compound, space group, system, functional, remark, result
Ti (titanium), P6₃/mmc, dilute Cr impurity, ML-r2SCAN meta-GGA, -, heat of solution from its element 0.6 eV
LaSi3As5, P212121, -, ML-r2SCAN meta-GGA, -, hole mass 0.7 m_e
SrNb3CoB3, Pnn2, (301) surface, ML-r2SCAN meta-GGA, -, work function 3.1 eV
Ca on AlAs(110), -, -, ML-r2SCAN meta-GGA, -, interface energy -2.3 J/m²
Rb₃Sb (rubidium antimonide), Fm3̄m, -, ML-r2SCAN+rVV10, -, shear modulus 7 GPa
"interface of GaAs with GaAs₀.₅₆₂₅Sb₀.₄₃₇₅, coherently strained to (001)-oriented InP", -, -, ML-HSE06 with spin–orbit coupling, this method failed a lab check, hole barrier from the first layer into the second -0.2 eV
Zn₅Se₄S, R3m, Li on the Zn site (Li_Zn), ML-HSE06 hybrid DFT, further charges may be stable, transition level above valence band (0/-1) 0.1 eV
SrSiO₃(101̄)/Co₂MnSi(111) interface, -, -, ML-r2SCAN+rVV10, this method failed a lab check, work of separation 1.3 J/m²
film of Zr₃In on H-terminated diamond(001), -, -, ML-r2SCAN with HSE06 band edges, this method failed a lab check, electron barrier 4.7 eV
Cr₃Rh₄, C2/m, -, ML-r2SCAN meta-GGA, -, shear modulus 104 GPa
Ba₂Tl₂O₅, Ima2, -, ML-r2SCAN meta-GGA, -, electronic permittivity 5.3
"indium silicon tin oxide glass (Si/(In+Si+Sn) = 0.31, Sn/(In+Si+Sn) = 0.1)", -, -, ML-r2SCAN meta-GGA, a learned potential made the glass, static dielectric constant 12
Li₆SeO₂, C2/m, -, ML-HSE06 hybrid DFT, -, predicted band gap 4.6 eV
"silicon boron strontium oxide glass (B/(Si+B+Sr) = 0.31, Sr/(Si+B+Sr) = 0.18)", -, -, ML-r2SCAN with HSE06's shift, a learned potential made the glass; this method failed a lab check, predicted Tauc gap 6.9 eV
Ba₃Cu₂O₅, Cmcm, -, ML-r2SCAN+U+rVV10, -, mean linear thermal expansion at 300 K 12 ppm/K
Si₂Ga₃Ge₂, P1̄, -, ML-r2SCAN meta-GGA, -, energy of formation 0.0 eV/atom